Machine-learning estimates, not calculations

bcc V(110) covered by hexagonal SrAg5(11-21)
functional: ML-predicted r²SCAN+rVV10
work of separation: 2.6 J/m^2

Pd(001)–TiO2-terminated BaTiO3(001) interface
functional: ML-predicted r²SCAN+rVV10
remark: this method failed a lab check: a work of adhesion's change between two substrates
work of separation: 1.5 J/m^2

bcc Mo(110) covered by rhombohedral As(0001)
functional: ML-predicted r²SCAN+rVV10
work of separation: 2.1 J/m^2

tetragonal CsN3(112) covered by loellingite FeAs2(101)
functional: ML-predicted r²SCAN+rVV10
work of separation: 0.6 J/m^2

tetragonal InGaSb2(100) [zincblende (110)] covered by hexagonal HfB2(10-11)
functional: ML-predicted r²SCAN+rVV10
remark: this method failed a lab check: work of separation
work of separation: 1.6 J/m^2

hexagonal AuSn(0001) covered by hexagonal Zn(0001)
functional: ML-predicted r²SCAN+rVV10
work of separation: 1.9 J/m^2

trigonal MgBe2N2(0001) covered by orthorhombic Ni3B(010)
functional: ML-predicted r²SCAN+rVV10
remark: this method failed a lab check: work of separation
work of separation: 2.3 J/m^2

C49 ZrSi2(010) covered by cementite-type Cr3C(011)
functional: ML-predicted r²SCAN+rVV10
work of separation: 4.6 J/m^2

cubic PtAl(110) covered by hexagonal WC(10-10)
functional: ML-predicted r²SCAN+rVV10
work of separation: 3.1 J/m^2

hexagonal LaZn5(10-10) covered by C15 MgCu2(110)
functional: ML-predicted r²SCAN+rVV10
work of separation: 2.9 J/m^2

1T'-MoTe2(001) covered by orthorhombic VB(111)
functional: ML-predicted r²SCAN+rVV10
work of separation: 1.1 J/m^2

cubic SiGe(110) covered by cubic CoSi(110)
functional: ML-predicted r²SCAN+rVV10
remark: this method failed a lab check: work of separation
work of separation: 2.3 J/m^2

tetragonal Mo5Si3(110) covered by hexagonal Sr(10-11)
functional: ML-predicted r²SCAN+rVV10
work of separation: 2.1 J/m^2

cubic ScAs(100) covered by cubic YbHg(110)
functional: ML-predicted r²SCAN+rVV10
work of separation: 1.4 J/m^2

rhombohedral SnSb2Te4(0001) covered by D03 LaMg3(100)
functional: ML-predicted r²SCAN+rVV10
remark: this method failed a lab check: work of separation
work of separation: 1.9 J/m^2

orthorhombic GeAsSe(001) covered by tetragonal FePd(001)
functional: ML-predicted r²SCAN+rVV10
remark: this method failed a lab check: work of separation
work of separation: 1.6 J/m^2